Estimates, from a fitted model

Columns: ML-estimated highest phonon frequency [cm⁻¹]; ML-estimated atomic volume [Å³]; ML-estimated bulk modulus [GPa]; ML-estimated total thermal conductivity [W/(m K)]; ML-estimated formation enthalpy [eV/atom]
O4SeV2: 860, 13.47, 52, 2.36, -2.04
Nd2MnNiO6: 640, 11.34, 170, 2.83, -2.81
Ca3CrN4: 910, 14.77, 90, 4.97, -1.09
CuP2O4: 1200, 13.33, 31.3, 3.04, -1.84
MgIr0.43Pt0.57O3: 690, 10.33, 179, 7.8, -1.67
B2WO6 (Pca21): 1500, 11.55, 46.2, 7.6, -2.38
KCo(SO4)2: 1200, 13.12, 37.3, 3.06, -1.68
HoF0.0192H1.9008: 1200, 11.55, 86, 40.5, -0.77
LiBrO3: 820, 13.27, 30.4, 1.43, -0.74
SrMo3CZn3O15: 1200, 13.95, 62, 1.56, -2.05
NaTiF5: 710, 14.35, 28.6, 2.17, -3.43
CdRh2Se4: 260, 21.3, 96, 3.61, -0.53
FeNiF6: 590, 12.04, 26.2, 3.97, -2.27
Rb3CoNO3F4: 1200, 16.89, 28.2, 0.91, -1.95
Li2N2: 1300, 9.28, 47.1, 26.5, -0.33
PrRu3C: 520, 14.55, 204, 18.7, -0.21
Dy0.9Er0.1: 130, 31.2, 41.3, 7.7, -0.07
MgAlGeH (P3m1): 1100, 16.71, 50.0, 5.7, -0.19
V2Sb3RuO12: 870, 12.04, 106, 3.76, -1.83
Rb3Mn2Br7: 190, 33.1, 16.7, 0.82, -1.67
Na2ReH9: 2000, 9.89, 21.4, 2.44, -0.18
TiSi1.98Ge0.02: 430, 14.07, 148, 51, -0.58
Ca2ZnTeO6 (Fm-3m): 770, 11.77, 145, 2.53, -2.36
Li8TeAs2: 430, 17.30, 31.6, 2.39, -0.90
IrBrO: 630, 18.52, 42.7, 9.6, -0.54
Cu0.84N0.16: 560, 12.25, 128, 14.9, 0.16
Sn4P4Ru: 360, 21.3, 81, 2.71, -0.30
Au0.99Si0.01: 160, 16.89, 174, 215, 0.02
Sr2Co2P2CuO2: 520, 15.34, 94, 6.4, -1.50
SbS: 300, 25.5, 26.8, 1.44, -0.27
CuH4Ca2(ClO2)2: 2900, 12.38, 45.2, 2.36, -1.84
Cs2Al2Pt: 380, 34.0, 20.6, 7.5, -0.39